| formula | functional | interface energy [J/m²] |
|---|---|---|
| NbS/AlSb(001) metal-semiconductor junction | ML-DFT-r2SCAN | -0.03 |